Task: estimate the ML-r2SCAN with HSE06 band edges result for boron at the arsenic position in ZnGeAsP (Cc) (remark: further charges may be stable).
Answer: transition level above valence band (0/-1) 0.17 eV

Task: estimate the ML-r2SCAN+rVV10, averaged at 300 K result for ScAlCSe (R-3m).
Answer: mean hole mass 0.61 mₑ

Task: estimate the ML-DFT-r2SCAN result for aluminum nitride(10$\bar{1}$0) surface (P6cc).
Answer: ionization potential 5.59 eV

Q: What does an ML model of a dielectric-dependent hybrid+SOC give for β-Al0.5In0.25Ga1.25O3/β-Al1.25Ga0.75O3 on β-AlGaO3(−201) (remark: this method failed a lab check)?
A: The electron barrier from the first layer into the second is 0.86 eV.

Task: estimate the ML-DFT-r2SCAN result for the (001) surface of La2Cu22Ag (I4/mmm).
Answer: work function 3.67 eV

Task: estimate the ML-DFT-r2SCAN result for the (11-20) surface of CeAgGe (P-6m2).
Answer: surface energy 1.12 J/m²

Task: estimate the ML-r2SCAN+U result for InNbO3 (P-1).
Answer: bulk modulus 43.5 GPa

Task: estimate the ML-DFT-r2SCAN result for Mg$_{4}$Pt (I4/m).
Answer: formation energy -0.43 eV per atom

Q: What does ML-DFT-r2SCAN give for a dilute solid solution of germanium in silver (P6$_{3}$/mmc)?
A: The heat of solution from its element is 0.40 eV.

Q: What does ML-DFT-r2SCAN give for Sr$_{2}$Zn$_{17}$ (R$\bar{3}$m)?
A: The resistivity at 300 K is 19.1 μΩ cm.

Task: estimate the ML-DFT-r2SCAN result for Ni$_{2}$RhPt (P4/mmm).
Answer: shear modulus 106 GPa

Task: estimate the ML-DFT-r2SCAN result for 6H-perovskite Ba$_{3}$CaSb$_{2}$O$_{9}$.
Answer: mean electron effective mass 0.44 electron masses

Task: estimate the ML-DFT-r2SCAN result for Ti4Rh5Pt4 (I4/m).
Answer: estimated band gap 0.00 eV

Q: What does ML-r2SCAN+D4 give for K$_{6}$Ge$_{2}$O$_{7}$ (P2$_{1}$/c)?
A: The shear modulus is 20.1 GPa.

Task: estimate the ML-r2SCAN+rVV10 result for Fm-3m NaBr(100) on P-421m BaS3(001) (remark: this method failed a lab check).
Answer: work of separation 0.21 J/m²

Task: estimate the ML-DFT-r2SCAN result for melt-quenched amorphous Ni$_{89}$Zr$_{11}$ (remark: a learned potential made the glass).
Answer: formation energy -0.07 eV/atom

Task: estimate the ML-DFT-r2SCAN result for Mo2W3O15 (P1).
Answer: mean electron effective mass 1.41 electron masses

Task: estimate the ML-DFT-r2SCAN result for AgBF4 (Cmcm).
Answer: formation energy -2.49 eV per atom

Task: estimate the ML-DFT-r2SCAN result for amorphous Si73H27 at 2.170 g/cm³ (remark: a learned potential made the glass).
Answer: static dielectric constant 13.6

Task: estimate the ML-r2SCAN with HSE06 band edges result for a vacancy on the bismuth sublattice in Hg$_{2}$BiVO$_{6}$ (Cmc2$_{1}$) (remark: further charges may be stable).
Answer: transition level above valence band (+1/0) 1.02 eV

Q: What does ML-r2SCAN+U give for KOs$_{2}$(PO$_{4}$)$_{3}$ (P2$_{1}$/m)?
A: The formation energy is -1.98 eV per atom.

Q: What does ML-r2SCAN+rVV10 give for zircon-type YVO$_{4}$(110) covered by Ir(001) (remark: this method failed a lab check)?
A: The work of separation is 1.28 J/m².

Task: estimate the ML model of a learned potential result for amorphous Fe46Mg32Si22 oxynitride with 33% N.
Answer: density 3.51 g/cm³

Task: estimate the ML-r2SCAN+rVV10 result for RbTiO(NO3)3 (P21/c).
Answer: hole mass 24.0 m_e

Q: What does ML-DFT-r2SCAN give for SiGe(001) contacted by PdGa$_{5}$?
A: The interface energy is 0.58 J/m².

Q: What does ML-r2SCAN+rVV10 give for C36H34CuN2O6 (P-1)?
A: The shear modulus is 5.8 GPa.

Task: estimate the ML model of a dielectric-dependent hybrid+SOC result for the β-(Al$_{x}$Ga$_{1-x}$)$_{2}$O$_{3}$ (x = 0.75)/β-(Al$_{x}$Ga$_{1-x}$)$_{2}$O$_{3}$ (x = 0.375) heterojunction on a (010) β-In$_{0.5}$Ga$_{1.5}$O$_{3}$ substrate (remark: this method failed a lab check).
Answer: electron barrier from the first layer into the second -0.64 eV

Q: What does ML-DFT-r2SCAN give for Na$_{2}$BaPa$_{2}$O$_{7}$ (I4/mmm)?
A: The mean electron effective mass is 20.2 electron masses.

Task: estimate the ML-DFT-r2SCAN result for RbCdHfF$_{7}$(110) surface (Cmcm) (from the bulk band edges).
Answer: ionization potential 8.56 eV

Q: What does ML-r2SCAN+rVV10 give for amorphous Al66Si24Ti10 oxide (remark: a learned potential made the glass)?
A: The density is 3.02 g/cm³.

Task: estimate the ML-DFT-r2SCAN result for La$_{4}$Au$_{2}$O$_{9}$(110) surface (Pbcn) (from the bulk band edges).
Answer: ionization potential 4.59 eV

Task: estimate the ML-r2SCAN+rVV10 result for SnSe monolayer in contact with Ta(111).
Answer: unrelaxed work of separation 4.92 J/m²